Task: estimate the ML-r2SCAN+U result for ordered SrRh₂Se₁.₆S₂.₄ (space group P6₃, no. 173).
Answer: predicted Eg (direct) 0.9 eV